Compound	Symmetry	Method	Remark	Result
Gd₂Ta₂O₇Cl₂	C2/m, No. 12	ML-HSE06	-	estimated band gap 4.73 eV
amorphous Co43Ga31Bi26 oxide	-	ML-r²SCAN+rVV10	a learned potential made the glass	density 6.54 g/cm³